Q: What does ML-r2SCAN meta-GGA give for orthorhombic yttrium lanthanum oxide YLaO$_{3}$ (Pnma) (remark: without LO-TO splitting)?
A: The top zone-centre optical mode is 611 cm-1.